Estimates, from a fitted model

# ML-estimated formation enthalpy [eV/atom]; ML-estimated polycrystalline bulk modulus [GPa]; ML-estimated Debye temperature [K]
Ru0.97In0.03S1.95, -0.69, 186, 532
Cu$_{2}$VKO$_{5}$, -1.72, 62, 373
SbSeCl, -0.56, 25.5, 165
Tl$_{2}$HfCl$_{6}$ (thallium hexachlorohafnate) (Fm$\bar{3}$m, No. 225), -1.75, 19.5, 141
Ce3Lu11, -0.09, 40.9, 155
TiLi (P4/nmm, No. 129), 0.06, 38.6, 354
Ti$_{2}$InO$_{6}$, -2.84, 189, 570
AgH (silver monohydride), 0.19, 55, 233
ZnMo2O4, -1.89, 178, 403
Sr(HO)$_{2}$, -2.01, 31.8, 337
PdPb, -0.36, 86, 168
ClHoSe, -2.32, 32.6, 199
C3 Mn1 Pr2, -0.40, 121, 354
CoP$_{4}$Sr, -0.68, 70, 403
Zr$_{3}$Ag$_{4}$, -0.12, 111, 273
NaCaN, -0.53, 66, 469